Estimates for ideal, clean interfaces

Crystal & Functional & Remark & Work of separation per unit area [J/m²] \\
\hline
I4/mmm Ba2SnO4(001) on Fm-3m RbF(100) & estimated r2SCAN+rVV10 & - & 0.76 \\
Ta$_2$B(001)/tetragonal ZrO$_2$(001) interface & estimated r2SCAN+rVV10 & this method failed a lab check: work of separation & 2.34 \\
Nb(110)/MgGeN$_2$(010) interface & estimated r2SCAN+rVV10 & this method failed a lab check: work of separation & 2.9 \\
Pnma Cr3C(011) on P4/mmm TiAl(001) & estimated r2SCAN+rVV10 & - & 5.31 \\
Fd-3m MgCu2(111) on P4/nmm ZrSiSe(001) & estimated r2SCAN+rVV10 & - & 1.1 \\
Nb$_3$S$_4$(11$\bar{2}$0)/InSe(0001) (P6$_3$/mmc) interface & estimated r2SCAN+rVV10 & this method failed a lab check: work of separation & 0.23 \\
Ti$_3$AlC(111)/TiSi$_2$(010) (Cmcm) interface & estimated r2SCAN+rVV10 & - & 4.3 \\
TbN(100)/BaCl$_2$(100) interface & estimated r2SCAN+rVV10 & - & 0.46 \\